C13H10N2O (space group P21) | ML-r2SCAN | estimated energy gap 2.90 eV
Ra2PtThO6 (space group Fm-3m) | ML-r2SCAN | E_f -2.69 eV atom⁻¹
Sn(110) deposited on RbYS2(10-14) | ML-r2SCAN+rVV10 (remark: this method failed a lab check) | ideal work of separation (W_sep) 0.47 J/m2
Rh(111)/Sn-terminated orthorhombic perovskite-type SrSnO3(010) | ML-r2SCAN+rVV10 (remark: this method failed a lab check) | separation work 2.11 J/m2
Ti6InSe8 (space group P-6) | ML-r2SCAN | resistivity ρ at 300 K 169 μΩ-cm
TlSrF5 (space group Pbcm) | ML-r2SCAN | shear modulus G 29.5 GPa
Ti8Cs31O31 (space group P1), (001) face, from the bulk band edges | ML-r2SCAN+U | ionization potential 1.77 eV
AuAl2/Ga2AsSb(110) interface | ML-r2SCAN | interfacial energy γ 0.74 J/m2
amorphous Ge0.35S0.26Sb0.21Te0.18 | ML-r2SCAN+rVV10 (remark: a learned potential made the glass) | formation energy -0.03 eV atom⁻¹
PdNb4La2LiO16 (space group R3) | ML-r2SCAN | electron effective mass m* 8.4 mₑ
Cu4SrBaAs4O16 (space group I-42d) | ML-r2SCAN+U | shear modulus G 38.5 GPa
2L-Zr2AsTe2 | ML-r2SCAN+rVV10 (remark: this method failed a lab check) | work of adhesion (Wad) 0.359 J/m2
NbFeF4 (space group P2/c) | ML-r2SCAN+U | effective mass of holes 10.0 mₑ
amorphous Sb0.51Te0.32Al0.17 | an ML model of a learned potential | volumetric mass density 5.57 g/cc
Zn4Pt5Nb (space group P4/mmm) | ML-r2SCAN | estimated energy gap 0.00 eV
Mg2HfV2O6 (space group Pnma) | ML-r2SCAN+U | effective mass of holes 11.8 mₑ